Surrogate-model predictions

ML-r2SCAN gives the interstitial Ag atom, q = 0 in quartz-type GeO2 a migration barrier of 0.19 eV.

ML-estimated HSE06 predicts that the B_Ga-Be_Ga complex in zinc-blende GaAs has a binding energy in the neutral charge state of -0.07 eV.

ML-HSE06 predicts that substitutional Be on the B sublattice paired with Zr in place of one B atom in bulk hexagonal BN (remark: shallow levels aren't counted) has a E(0/-1) − E_VBM of 4.64 eV.

ML-predicted HSE06 gives a complex of an extra H atom between lattice sites and the Cr interstitial at nearest-neighbour separation in HfO2 (Pca21) a binding energy of the complex formed via Cr_i(0) + H_i(-1) → Cr_i–H_i(-1) of 0.47 eV.

ML-HSE06 gives a nearest-neighbor pair of a Ni interstitial and interstitial Co in diamond cubic Si (Fd-3m) a complex binding energy for total charge +1 of 0.11 eV.

surrogate HSE06 gives the Si vacancy and Ga substituting for C on neighbouring sites in 4H-SiC an energy lowering upon pairing, Ga_C(-1) + v_Si(-2) → Ga_C–v_Si(-3) of 1.94 eV.

ML-HSE06 gives Al at a Si site next to an extra, interstitial Li atom in alpha-quartz SiO2 (P3221) a pair binding energy at total charge +1 of 0.27 eV.

ML-predicted HSE06 gives O on N's site next to interstitial Cr in wurtzite GaN (remark: shallow levels aren't counted) a E(+4/+3) − E_VBM of 0.05 eV.